Estimates, from a fitted model

# ML-estimated bandgap [eV]
NbEuB2F13 = 3.70
OsS1.94O0.06 = 2.00
potassium gadolinium selenide (KGdSe2) = 3.10
La3BBr2N2 (Pnma, #62) = 1.96
Na2PdH2SC4N4 = 3.24
As0.47Bi0.53SI = 1.66
GaAlSe0.08Te0.92O6 = 4.31
NaInTe2S6 = 1.97